Learned estimates of DFT results for real and hypothetical materials:

[ML-r²SCAN] IrLi₅Sr₂Rb₂F₁₄ (#71) (remark: without LO-TO splitting): top zone-centre optical mode = 576 cm-1
[ML-r²SCAN] Ni₂KO₃ (#166) (remark: without LO-TO splitting): top zone-centre optical mode = 588 cm-1
[ML-r2SCAN+U] NaPtO₅P (#14) (remark: without LO-TO splitting): top zone-centre optical mode = 1108 cm-1
[ML-r2SCAN+rVV10] In₂TeS₄ (#87) (remark: without LO-TO splitting): top zone-centre optical mode = 355 cm-1
[ML-r2SCAN+U] FeMn₂La₃CaO₁₁ (#2) (remark: without LO-TO splitting): top zone-centre optical mode = 692 cm-1
[ML-PBE0] K6CdF8 (Fm-3m) (remark: without LO-TO splitting): top zone-centre optical mode = 345 cm-1
[ML-r2SCAN+rVV10] HgBiP (P3m1) (remark: without LO-TO splitting): top zone-centre optical mode = 296 cm-1
[ML-r2SCAN+rVV10] AgTbSrS₃ (#12) (remark: without LO-TO splitting): top zone-centre optical mode = 294 cm-1
[ML-r²SCAN] MnSrSiO₅ (#2) (remark: without LO-TO splitting): top zone-centre optical mode = 964 cm-1
[ML-r²SCAN] Rb3Al3B9BrO19 (P6322) (remark: without LO-TO splitting): top zone-centre optical mode = 1504 cm-1
[ML-PBEsol+U] AgGaSrAs₂O₄ (#14) (remark: without LO-TO splitting): top zone-centre optical mode = 777 cm-1
[ML-r²SCAN] Cs2UAs2O9 (Pmmn) (remark: without LO-TO splitting): top zone-centre optical mode = 985 cm-1